amorphous SiAlSrOxNy (Si:Al:Sr = 68:20:12, O:N = 67:33)
functional: ML-r²SCAN
remark: a learned potential made the glass
E_form: -2.34 eV per atom

amorphous Si42Y34Ti24 oxide
functional: ML-r²SCAN
remark: a learned potential made the glass
E_form: -3.28 eV per atom

amorphous Si0.67Y0.33O1.835
functional: ML-r²SCAN
remark: a learned potential made the glass
E_form: -3.20 eV per atom

amorphous Si13Ge6Se81
functional: ML-r2SCAN+D3
remark: a learned potential made the glass
E_form: -0.15 eV per atom

amorphous Ga0.08Si0.08Te0.59Se0.25
functional: ML-r2SCAN+D3
remark: a learned potential made the glass
E_form: -0.09 eV per atom

amorphous Sb25Ga5Si6Se64
functional: ML-r2SCAN+D3
remark: a learned potential made the glass
E_form: -0.26 eV per atom

amorphous Sb0.48Te0.11Se0.41
functional: ML-r2SCAN+D3
remark: a learned potential made the glass
E_form: -0.11 eV per atom

amorphous SiLaAlOxNy (Si:La:Al = 55:26:19, O:N = 86:14)
functional: ML-r²SCAN
remark: a learned potential made the glass
E_form: -2.90 eV per atom

amorphous Sb0.47Se0.53
functional: ML-r2SCAN+D3
remark: a learned potential made the glass
E_form: -0.14 eV per atom

amorphous Si0.07As0.53Te0.3Se0.1
functional: ML-r2SCAN+D3
remark: a learned potential made the glass
E_form: 0.07 eV per atom

amorphous Ga0.08Si0.22S0.7
functional: ML-r2SCAN+D3
remark: a learned potential made the glass
E_form: -0.52 eV per atom

amorphous Ge0.25Sb0.14Te0.54S0.07
functional: ML-r2SCAN+D3
remark: a learned potential made the glass
E_form: 0.00 eV per atom

amorphous Ga0.08Ge0.06As0.33Se0.34S0.19
functional: ML-r2SCAN+D3
remark: a learned potential made the glass
E_form: -0.16 eV per atom

amorphous Si0.4Te0.13S0.47
functional: ML-r2SCAN+D3
remark: a learned potential made the glass
E_form: -0.42 eV per atom

amorphous Ga0.76Si0.15As0.09
functional: ML-r2SCAN+D3
remark: a learned potential made the glass
E_form: -0.50 eV per atom

amorphous Si68Al32 oxynitride with 6% N
functional: ML-r²SCAN
remark: a learned potential made the glass
E_form: -2.82 eV per atom

amorphous SiMgLaOxNy (Si:Mg:La = 78:13:9, O:N = 70:30)
functional: ML-r²SCAN
remark: a learned potential made the glass
E_form: -2.37 eV per atom

amorphous SiLaMgOxNy (Si:La:Mg = 40:37:23, O:N = 61:39)
functional: ML-r²SCAN
remark: a learned potential made the glass
E_form: -2.46 eV per atom

amorphous Ga0.09As0.17Se0.74
functional: ML-r2SCAN+D3
remark: a learned potential made the glass
E_form: -0.09 eV per atom

amorphous Si47Sr41Ta12 oxynitride with 39% N
functional: ML-r²SCAN
remark: a learned potential made the glass
E_form: -2.35 eV per atom

amorphous Se0.86S0.14
functional: ML-r2SCAN+D3
remark: a learned potential made the glass
E_form: 0.08 eV per atom

amorphous Sc0.45Ta0.34La0.21O1.84
functional: ML-r²SCAN
remark: a learned potential made the glass
E_form: -3.31 eV per atom

amorphous Ge29Se50Te21
functional: ML-r2SCAN+D3
remark: a learned potential made the glass
E_form: -0.10 eV per atom

amorphous Ge0.05As0.32Te0.63
functional: ML-r2SCAN+D3
remark: a learned potential made the glass
E_form: 0.11 eV per atom